These calculated values have been blurred a little, so none is exact

## silicon-I, Sb–Te defect pair (Sb_Si–Te_Si)
approximate HSE06 hybrid DFT results
transition level below conduction band (+3/+2): 0.71 eV

## 4H-silicon carbide (P63mc), B–Ga defect pair (B_C–Ga_Si)
approximate HSE06 hybrid DFT results
binding energy (positive if they attract) (between neutral defects): 1.12 eV

## germanium-I, C–Li defect pair (C_Ge–Li_i)
approximate HSE06 hybrid DFT results
binding energy (positive if they attract) (between neutral defects): -0.33 eV

## wurtzite beryllium oxide (P63mc), diffusion of interstitial Ni, q=+2, unpaired electrons: 2
approximate HSE06 hybrid DFT results
migration barrier (within the (0 0 1) plane): 1.24 eV

## HfZrO4 (HZO) (Pc), Al–Ta defect pair (Al_Hf–Ta_Hf), an ordered alloy
approximate HSE06 hybrid DFT results
binding energy (positive if they attract) (Al_Hf(0) + Ta_Hf(+1) → Al_Hf–Ta_Hf(+1)): 0.45 eV

## zinc-blende gallium phosphide (F-43m), diffusion of the B_Ga-v_Ga complex, q=-3
approximate r2SCAN meta-GGA results
remark: The lowest form's or the saddle's largest moves, in the smaller cell and then in HSE06, add up to over 0.8 Å, so HSE06's value is less sure
migration barrier (in all three dimensions): 3.13 eV

## BN (P63/mmc), As migration by the vacancy mechanism, hexagonal, on N's site, paired with a vacancy of N, charge +1
approximate r2SCAN meta-GGA results
migration barrier (within the (0 0 1) plane): 4.21 eV

## wurtzite gallium nitride, In–Mg defect pair (In_Ga–Mg_Ga)
approximate HSE06 hybrid DFT results
remark: a level of In_Ga–Mg_Ga(0) may be missing
binding energy (positive if they attract) (between neutral defects): 0.01 eV